README: all listed values are machine-learned estimates of what the stated method would give and should not be cited as calculations or measurements. Some random noise has been added.

What does estimated r2SCAN give for the segregation energy (final minus initial energy as the dopant leaves the semiconductor interior for the best interface site) of the WSi2/SiGe(001) interface with interstitial Cr (remark: an idealized interface)? about -2.11 eV.
We report the estimated r2SCAN segregation energy (minimum dopant energy over interface sites minus its energy within the semiconductor) for Zn at an interstitial site at the interface that Si(001) forms with amorphous ErLaO3 (remark: an idealized interface; a learned potential made the glass) as about -2.05 eV.
Within estimated r2SCAN, the interfacial segregation energy for the Al_Si substitutional defect where CoSi (FeSi type) meets Si(111) (remark: an idealized interface) comes to -1.2 eV.
In the case of an interface between NiGe and SiGe(001) containing N at a site normally held by Si (remark: an idealized interface), the dopant segregation energy (best interface site relative to the semiconductor interior, negative if the interface is preferred) from estimated r2SCAN is about -1.4 eV.
Note on interstitial Zr sitting between the PtGe2 film and the Si(001) surface (remark: an idealized interface): best-site segregation energy with estimated r2SCAN is -2.9 eV.
Estimated r2SCAN predicts the bulk-to-interface transfer energy (dopant energy at the best interface site minus that in the semiconductor) for a single Ti interstitial at the plane of contact between HfGe2 and Si(110) (remark: an idealized interface) to be -1.6 eV.
The estimated r2SCAN number for the interfacial segregation energy of one Sc atom in an interstitial position in the interfacial region of GdSi2 (ThSi2 type)/Si(110) (remark: an idealized interface) is about -3.0 eV.
We report the estimated r2SCAN interfacial dopant segregation energy for the TaRu/Ge(001) heterointerface hosting C on the Ge sublattice (remark: an idealized interface) as about -1.6 eV.
For interstitial Zr at the buried interface of Ni2Si-covered Ge(110) (remark: an idealized interface), the estimated r2SCAN interfacial segregation energy (energy at the preferred interface site, taking the semiconductor interior as zero) is -2.7 eV.
The estimated r2SCAN data give the bulk-to-interface transfer energy (dopant energy at the best interface site minus that in the semiconductor) for one N atom in an interstitial position in the interfacial region of Y2In (relaxed from COD 1539401)/Si(001) (remark: an idealized interface) as -2.9 eV.
The short answer is that the estimated r2SCAN segregation energy (best interface site versus semiconductor bulk, negative values favour pile-up) for an interface between TiC and Ge(111) containing As substituting for Ge (remark: an idealized interface) is -1.5 eV.
Method: estimated r2SCAN; property: dopant segregation energy (best interface site relative to the semiconductor interior, negative if the interface is preferred); structure: an interstitial Ni atom at the interface that Ge(001) forms with Hf5Si3 (remark: an idealized interface); value: -1.7 eV.
